Formula, Space group, Theory, Remark, Result
two-layer SbAsO4 slab, -, ML-r²SCAN+rVV10, this method failed a lab check, work of separation 0.436 J/m^2
HfNi2Co4, I4/mmm, ML-r²SCAN, -, intraband plasma frequency 3.84 eV
CdS(0001) with a VRh overlayer, -, ML-r²SCAN, -, γ_int 0.27 J/m^2
Zn3CrSe2O12(110) surface, C2/m, ML-r²SCAN, -, ionisation energy 7.58 eV
"hexagonal Ti(0001)/trirutile Bi2MgO6(100) stack, lattice match 2", -, ML-r²SCAN+rVV10 with HSE06 band edges, this method failed a lab check, Φ_Bn -0.89 eV
Ti4MgC2S, P-6m2, ML-r²SCAN, -, compression modulus 130 GPa
Ce4Ag2Sn2Te9(100) surface, Pm-3m, ML-r²SCAN+rVV10, -, γ_surf 0.48 J/m^2
trigonal AgScSe2(10-10) covered by C15 YRh2(111), -, ML-r²SCAN+rVV10, this method failed a lab check, work of separation 2.33 J/m^2